Estimates for ideal, clean interfaces

C2/m NbAs2(001) on P42/nmc HfO2(101) by ML-estimated r2SCAN+rVV10 (remark: this method failed a lab check: work of separation) -> W$_{sep}$ 1.42 J/m^2
In(101)/Pd$_3$P$_2$S$_8$(0001) interface by ML-estimated r2SCAN+rVV10 (remark: this method failed a lab check: work of separation) -> W$_{sep}$ 0.26 J/m^2
Cu$_3$Sn(100)/Cu(111) interface by ML-estimated r2SCAN+rVV10 -> W$_{sep}$ 2.72 J/m^2
TiB(210)/NaCl(100) interface by ML-estimated r2SCAN+rVV10 (remark: this method failed a lab check: work of separation) -> W$_{sep}$ 0.63 J/m^2
Pnma PtSi(101) on I4/mmm Pt2Si(101) by ML-estimated r2SCAN+rVV10 -> W$_{sep}$ 2.6 J/m^2
V$_2$C(010)/TiGa$_3$(101) interface by ML-estimated r2SCAN+rVV10 -> W$_{sep}$ 4.14 J/m^2
Cu$_6$Sn$_5$(100)/Pt$_2$Ge(10-10) interface by ML-estimated r2SCAN+rVV10 -> W$_{sep}$ 2.54 J/m^2
Fddd Sc2Se3(001) on I-42d CuInS2(110) by ML-estimated r2SCAN+rVV10 -> W$_{sep}$ 1.18 J/m^2
P63/mmc Ti3SiC2(0001) on P6/mmm HfB2(0001) by ML-estimated r2SCAN+rVV10 -> W$_{sep}$ 7.81 J/m^2
OsB$_2$(210) (ruthenium diboride type)/CoAl(110) interface by ML-estimated r2SCAN+rVV10 (remark: this method has passed no lab check, and failed one on pairs that react) -> W$_{sep}$ 3.57 J/m^2
Cu$_3$Au(100)/Hf$_3$Ge$_2$(110) interface by ML-estimated r2SCAN+rVV10 -> W$_{sep}$ 3.93 J/m^2
TiRu(111)/cubic C(111) interface by ML-estimated r2SCAN+rVV10 (remark: this method failed a lab check: work of separation) -> W$_{sep}$ 6.15 J/m^2